Estimates, from a fitted model

# ML-estimated band gap [eV]; ML-estimated thermal conductivity [W m⁻¹ K⁻¹]; ML-estimated Young's modulus [GPa]; ML-estimated heat of formation [eV atom⁻¹]; ML-estimated high-frequency dielectric constant
Cu0.8Pt0.2Br = 2.31 0.89 33 -0.51 4.9
Gd2OI4 = 3.44 0.84 31 -2.15 4.7
Ca1.98Sr0.02ScSbO6 = 3.79 4.22 220 -3.05 3.8
AgB5PbS9 = 2.29 1.55 39 -0.46 5.9
KIn3S5 = 2.41 1.46 45 -0.93 5.6
Ca4Co2Ni3B6O18 = 3.58 3.86 140 -2.48 3.3
Pb(EuS2)2 = 1.30 1.23 70 -1.68 9
ZnSiSb2 = 1.18 12.8 80 -0.06 13